Surrogate-model predictions

crystal & space group & system & theory & remark & result \\
\hline
wurtzite ZnO & - & nearest-neighbour configuration of one Ga atom in place of a host O atom and the Hf_Zn substitutional defect & surrogate HSE06 & - & binding energy for E_F pinned at the valence band's top -1.92 eV \\
zircon-type HfSiO4 & - & nearest-neighbor pair of a Ti_Hf substitution and beryllium on the silicon site & surrogate HSE06 & - & complex binding energy, Be_Si(-2) + Ti_Hf(-1) → Be_Si–Ti_Hf(-3) -0.62 eV \\
hexagonal La2O3 & - & cadmium replacing a lanthanum atom paired with a missing oxygen atom & ML-estimated HSE06 & shallow levels aren't counted & E(+1/0) − E_VBM 3.96 eV \\
bixbyite Y2O3 & - & Nb_Y-K_i pair & surrogate HSE06 & shallow levels aren't counted & location of ε(+1/0) above the valence band edge 5.37 eV \\
bixbyite In2O3 & - & Cl at an O site next to an In vacancy & ML-estimated HSE06 & - & defect-pair binding energy for Cl_O(+1) + v_In(0) → Cl_O–v_In(+1) 1.43 eV \\
monoclinic HfO2 & P21/c & Cu_i-H_i pair & ML-estimated HSE06 & shallow levels aren't counted & ε(0/-2) − E_V 5.2 eV \\
germanium & - & Bi_Ge-V_Ge complex & ML-estimated HSE06 & - & binding energy in the neutral charge state 1.91 eV \\
rutile GeO2 & - & H atom at an interstitial site in the -1 charge state & ML-predicted r2SCAN & - & migration barrier 0.66 eV \\
α-quartz SiO2 & - & 1NN complex of F on the O sublattice with N at an interstitial site & ML-HSE06 & - & neutral complex dissociation energy 5.23 eV \\
β-Ga2O3 & - & In_Ga substitutional defect and a single Be interstitial on neighbouring sites & ML-predicted HSE06 & - & binding energy in the neutral charge state 0.19 eV \\
wurtzite AlN & - & Mn_Al-W_Al complex & estimated HSE06 & - & energy gain upon Mn_Al(0) + W_Al(+3) → Mn_Al–W_Al(+3) 0.1 eV \\
tetragonal rutile SnO2 & - & complex of one F atom in place of a host O atom and an interstitial Cr atom at nearest-neighbour separation & ML-estimated HSE06 & - & association energy for F_O(+1) + Cr_i(+3) → F_O–Cr_i(+4) -1.07 eV \\